Surrogate-model predictions

At the ML-r2SCAN+rVV10 level, LaS(100)/LiZn(100) shows a work of separation of 1.2 J/m². According to ML-r2SCAN+rVV10, FePt(100)/ZrTe(11-20) has a work of separation of 2.86 J/m².